dibismuth tritelluride in P42/mnm | ML-r2SCAN | predicted band gap 0.66 eV
Mg17InAl11 in Cm | ML-r2SCAN | intraband plasma frequency 4.22 eV
a-Si0.74Sr0.17B0.09O0.228N1.038 | ML-r2SCAN+rVV10 (remark: a learned potential made the glass) | formation energy per atom -1.45 eV/atom
TlSbP2S7 in P21/c | ML-r2SCAN+rVV10 | bulk elastic modulus 20.4 GPa
Sc3B4S in P-6m2, neutral vacancy on the Sc sublattice, in the scandium-rich limit | ML-r2SCAN | ΔEf 3.97 eV
samarium(III) nitride in P63/mmc | ML-r2SCAN | electron effective mass 0.35 m_0
ferric niobate in P21/c | ML-r2SCAN and PBEsol+U | clamped-ion dielectric permittivity ε(∞) 8.1
Fe(110)–KCl(001) (rock salt structure) interface | ML-r2SCAN+rVV10 with HSE06 band edges | ΦBn 2.33 eV